| Crystal | Symmetry | Method | Remark | Result |
|---|---|---|---|---|
| ilmenite-type CaSnO3(10-14)/V3Si(110) stack | - | ML-r2SCAN+rVV10 | this method failed a lab check | work of interfacial separation 3.69 J/m2 |
| bilayer of ZrNbI4 | - | ML-r2SCAN+rVV10 | this method failed a lab check | interlayer separation energy 0.246 J/m2 |
| a-SiO2/(Ac,Zr)O_x/a-HfO2 (interlayer with Ac:Zr = 50:50 and 10.9×10¹⁴ cations cm⁻²) | - | ML-DFT-r2SCAN | a learned potential made the glass; this method failed a lab check; the HfO2 is largely crystalline | V_th shift -0.408 V |
| Zn2Ga3Ir6Rh | I4mm | ML-DFT-r2SCAN | - | plasma frequency 5.74 eV |
| amorphous Fe44Mo25Co16B15 (at.%) | - | ML-DFT-r2SCAN | a learned potential made the glass | formation energy 0.13 eV atom⁻¹ |
| Ba2Pd6InB | R-3m | ML-r2SCAN, from the Fermi surface | - | mean intraband plasma frequency 2.80 eV |
| amorphous Ge13Te6Se69S12 (at.%) | - | ML-r2SCAN+rVV10 | a learned potential made the glass | mass density ρ_m 4.07 g/cc |
| CsMgRhF6 | Imma, No. 74 | ML-DFT-r2SCAN | - | static k value 6.35 |